Estimated by a model fitted to DFT

We ran ML-estimated r²SCAN+rVV10 on tetragonal barium orthoplumbate (001) covered by trigonal Co$_{2}$AlSi$_{2}$(01-11) (remark: this method failed a lab check: work of separation) and found that its work of separation is 1.46 J/m2.
When Fm-3m TaC(100) on I4/mcm KInTe2(211) is calculated with ML-estimated r²SCAN+rVV10 (remark: this method failed a lab check: work of separation), the work of separation is 0.71 J/m2.
We ran ML-estimated r²SCAN+rVV10 on tetragonal magnesium fluoride (100) covered by rhombohedral antimony(01-15) (remark: this method failed a lab check: work of separation) and found that its work of separation is 0.17 J/m2.
We ran ML-estimated r²SCAN+rVV10 on Pm-3m LaMg(110) on I4/mmm La2BiO2(101) and found that its work of separation is 1.82 J/m2.
When cubic ZrRh$_{3}$(111) covered by cubic cobalt aluminide (110) is calculated with ML-estimated r²SCAN+rVV10, the work of separation is 4.42 J/m2.
We ran ML-estimated r²SCAN+rVV10 on cubic ScPt$_{3}$(111) covered by monoclinic CuAl(10-1) and found that its work of separation is 3.61 J/m2.
We ran ML-estimated r²SCAN+rVV10 on tetragonal InGaP$_{2}$(100) [zincblende (110)] covered by tetragonal K$_{2}$MgH$_{4}$(001) and found that its work of separation is 0.47 J/m2.
We ran ML-estimated r²SCAN+rVV10 on orthorhombic bismuth metasilicate (100) covered by cubic rubidium selenide (110) and found that its work of separation is 0.8 J/m2.